LaRh3O6 (Pnma) by ML-r²SCAN → Tr(κL)/3 of the isotopically pure material at room temperature (BTE, r2SCAN functional) 11.6 W/mK
Mg2Sc2Te5 (P-1, triclinic), at 300 K by ML-r²SCAN → κ_lat without phonon-isotope scattering 1.75 W/mK
SmB3O6 (Pca21), at 300 K by ML-r²SCAN → κ_lat without phonon-isotope scattering 8.0 W/mK
MgPt4S5 (P42/m, tetragonal) by ML-r²SCAN → Tr(κL)/3 of the isotopically pure material at room temperature (BTE, r2SCAN functional) 15.0 W/mK
MgBeTe2 (P2/m, monoclinic) by ML-r2SCAN+rVV10 → Tr(κL)/3 of the isotopically pure material at room temperature (BTE, r2SCAN functional) 6.3 W/mK
CoVO(AsO4) (P212121, orthorhombic), at 300 K by ML-r²SCAN → κ_lat without phonon-isotope scattering 2.77 W/mK
KAlSi4Te10 (C2/m, monoclinic) by ML-r²SCAN → Tr(κL)/3 of the isotopically pure material at room temperature (BTE, r2SCAN functional) 0.284 W/mK
KDyMo2O8 (Pbcn, orthorhombic), temperature: 300 by ML-r²SCAN → Tr(κL)/3 of the isotopically pure material at room temperature (BTE, r2SCAN functional) 1.19 W/mK
MgHgSn2As4 (P-1, triclinic) by ML-r²SCAN → Tr(κL)/3 of the isotopically pure material at room temperature (BTE, r2SCAN functional) 2.00 W/mK
LiNd2OsO6 (P21/c, monoclinic), at 300 K by ML-r²SCAN → κ_lat without phonon-isotope scattering 3.7 W/mK
Be3SiAs2Se2 (P-4m2, tetragonal), temperature: 300 by ML-r²SCAN → Tr(κL)/3 of the isotopically pure material at room temperature (BTE, r2SCAN functional) 110 W/mK
K2Mg3SiP4 (Ibam, orthorhombic) by ML-r²SCAN → Tr(κL)/3 of the isotopically pure material at room temperature (BTE, r2SCAN functional) 2.00 W/mK
La2Al4O9 (P-1, triclinic), at 300 K by ML-r²SCAN → κ_lat without phonon-isotope scattering 3.17 W/mK
Mg2ZrO4 (Fd-3m), at 300 K by ML-r²SCAN → κ_lat without phonon-isotope scattering 18.7 W/mK
Al7Ga7B4As8P10 (R3m) by ML-r2SCAN+rVV10 → Tr(κL)/3 of the isotopically pure material at room temperature (BTE, r2SCAN functional) 38 W/mK
Cs2NaCrF6 (Fm-3m, cubic), at 300 K by ML-r2SCAN+U+rVV10 → κ_lat without phonon-isotope scattering 2.31 W/mK
C7H14ClNO2 (P21/m, monoclinic), at 300 K by ML-r2SCAN+rVV10 → κ_lat without phonon-isotope scattering 1.45 W/mK
MgAl2GeAs4 (P-3) by ML-r²SCAN → Tr(κL)/3 of the isotopically pure material at room temperature (BTE, r2SCAN functional) 16.1 W/mK
NaGa5Te8 (P-42m) by ML-r²SCAN → Tr(κL)/3 of the isotopically pure material at room temperature (BTE, r2SCAN functional) 2.07 W/mK
indium tantalate (C2/c, monoclinic), at 300 K by ML-r²SCAN → κ_lat without phonon-isotope scattering 5.7 W/mK
Rb2Ga2Sb2O7 (P6322, hexagonal), at 300 K by ML-r²SCAN → κ_lat without phonon-isotope scattering 1.40 W/mK
Sm3TaO7 (C2221, orthorhombic), at 300 K by ML-r²SCAN → κ_lat without phonon-isotope scattering 2.83 W/mK
Ca3Al2(SeO3)6 (R-3c, rhombohedral), at 300 K by ML-r²SCAN → κ_lat without phonon-isotope scattering 3.3 W/mK
Cu2AlSbO6 (R3, rhombohedral) by ML-r²SCAN → Tr(κL)/3 of the isotopically pure material at room temperature (BTE, r2SCAN functional) 8.6 W/mK